Estimates, from a fitted model

ML-estimated Debye temperature [kelvins]:
EuAl0.77Ga0.23Si: 310
Au5MnSe: 143
Cd3Sb1.99S0.01: 146
WO2.36F0.64: 317
SiH11SeN6: 352
PbNbSe2: 162
Ti2.13In0.87Ni2: 370
I4/mmm CaTi2Si2: 456